Machine-learning estimates, not calculations

diamond cubic Si [Fd-3m], Cl_i interstitial next to an extra, interstitial Li atom
functional: estimated HSE06
binding energy with pair and constituents neutral: 0.68 eV

Hf0.5Zr0.5O2 in hafnia's polar orthorhombic form, with Hf and Zr in alternate (001) planes, 1NN complex of one Si atom in place of a host Zr atom with an interstitial C atom
functional: ML-predicted HSE06
complex binding energy for total charge +2: 2.42 eV

wurtzite GaN [P63mc], Lu substituting for Ga paired with Si substituting for Ga
functional: ML-predicted HSE06
E_B (neutral): 0.12 eV

c-In2O3, nearest-neighbor pair of Zn on the In site and a S_O substitution
functional: estimated HSE06
binding energy (positive if they attract) (between neutral defects): 1.49 eV

o-HfO2 [Pca21], In atom occupying a Hf site next to a N_O substitution
functional: surrogate HSE06
binding energy with pair and constituents neutral: 1.61 eV

SiGe, ordered as zinc blende (the real alloy is random), complex of interstitial Na and the H interstitial at nearest-neighbour separation
functional: ML-HSE06
binding energy of the pair in charge state 0: 0.72 eV

3C-SiC, Pd on the Si sublattice adjacent to Se occupying one Si site
functional: ML-predicted HSE06
energy released by the reaction Pd_Si(0) + Se_Si(+2) → Pd_Si–Se_Si(+2): 0.2 eV

cassiterite (SnO2), Ga at a Sn site paired with P on the O site
functional: ML-HSE06
fixed-charge binding energy for Ga_Sn(-1) + P_O(+3) → Ga_Sn–P_O(+2): 2.58 eV

diamond-cubic Ge [Fd-3m], Ga-on-Ge substitution immediately neighbouring an extra Co atom between lattice sites
functional: ML-HSE06
complex binding energy, Ga_Ge(-1) + Co_i(+1) → Ga_Ge–Co_i(0): 0.42 eV

alpha-quartz SiO2, nearest-neighbour configuration of one O atom in an interstitial position and Ca substituting for Si
functional: estimated HSE06
binding energy with the Fermi level at the valence band's top: 2.4 eV